Approximate values from a learned model for real and hypothetical materials (not first-principles results):

monolayer WSSe (Se side down) on Ir(111) by ML-r²SCAN+rVV10 with HSE06 band edges (remark: this method failed a lab check) → Φ_Bn 1.15 eV